Surrogate-model predictions

crystal  case  method  result
ferroelectric orthorhombic hafnia  pair made of C replacing Hf and the vanadium interstitial  ML-predicted hybrid DFT (HSE06)  binding energy (positive if they attract) (Fermi level at mid-gap) 1.88 eV
SiC  0 state of the I interstitial, 3C  ML-r2SCAN  migration barrier 1.32 eV